Surrogate-model predictions (not first-principles results)

ML-r2SCAN gives the (110) face of Co4B3 (Pnma, orthorhombic) a WF of 4.99 eV. ML-r2SCAN+rVV10 with HSE06 band edges gives Pb-ended PbTiO3(100) with a W(110) overlayer an electron injection barrier of 0.67 eV.